ML-HSE gives amorphous La60Mg21Sb14Ti5 oxide (remark: a learned potential made the glass) an estimated gap with tail states of 4.66 eV.
ML-r²SCAN predicts that amorphous Si85Al9Sc6 oxide (remark: a learned potential made the glass) has an estimated gap with tail states of 4.77 eV.
ML-r²SCAN predicts that melt-quenched amorphous 92SiO$_2$·8WO$_3$ (remark: a learned potential made the glass) has an estimated gap with tail states of 4.27 eV.
ML-HSE predicts that amorphous SiYON (25.7 at.% Si, 13.3 at.% Y, 40.3 at.% O and 20.7 at.% N) (remark: a learned potential made the glass) has an estimated gap with tail states of 4.51 eV.
ML-HSE predicts that amorphous germanium magnesium oxide (Mg/(Ge+Mg) = 0.3) (remark: a learned potential made the glass) has an estimated gap with tail states of 4.50 eV.
ML-HSE gives amorphous silicon yttrium tantalum oxide (Y/(Si+Y+Ta) = 0.37, Ta/(Si+Y+Ta) = 0.1) (remark: a learned potential made the glass) an estimated gap with tail states of 5.44 eV.
ML-HSE predicts that amorphous Ge18S66Se16 (remark: a learned potential made the glass) has an estimated gap without tail states of 2.97 eV.
ML-r²SCAN gives amorphous As79Mg11Ti10 oxide (remark: a learned potential made the glass) an estimated gap with tail states of 3.10 eV.
ML-r²SCAN predicts that amorphous SiSrON (21.2 at.% Si, 20.3 at.% Sr, 50.3 at.% O and 8.2 at.% N) (remark: a learned potential made the glass) has an estimated gap with tail states of 3.38 eV.
ML-HSE gives amorphous lanthanum silicon aluminum oxide (Si/(La+Si+Al) = 0.28, Al/(La+Si+Al) = 0.18) (remark: a learned potential made the glass) an estimated gap with tail states of 5.48 eV.
ML-HSE gives amorphous SiYMgON (18.6 at.% Si, 17 at.% Y, 4.9 at.% Mg, 43.5 at.% O and 16.1 at.% N) (remark: a learned potential made the glass) an estimated gap with tail states of 4.37 eV.
ML-r²SCAN gives amorphous silicon aluminum tantalum oxide (Al/(Si+Al+Ta) = 0.26, Ta/(Si+Al+Ta) = 0.12) (remark: a learned potential made the glass) an estimated gap with tail states of 3.94 eV.
ML-r2SCAN+D3 gives amorphous Te-Ga-Ge (22 at.% Ga and 6 at.% Ge, balance Te) (remark: a learned potential made the glass) an estimated gap without tail states of 0.99 eV.
ML-r2SCAN+D3 predicts that amorphous P-Sb-S-As (22 at.% Sb, 11 at.% S and 5 at.% As, balance P) (remark: a learned potential made the glass) has an estimated gap without tail states of 1.26 eV.
ML-r²SCAN predicts that amorphous silicon tantalum lanthanum magnesium oxide (Ta/(Si+Ta+La+Mg) = 0.23, La/(Si+Ta+La+Mg) = 0.22, Mg/(Si+Ta+La+Mg) = 0.22) (remark: a learned potential made the glass) has an estimated gap with tail states of 4.16 eV.
ML-r²SCAN gives amorphous SiSrTaON (22.3 at.% Si, 10.2 at.% Sr, 6.7 at.% Ta, 39.5 at.% O and 21.3 at.% N) (remark: a learned potential made the glass) an estimated gap with tail states of 2.80 eV.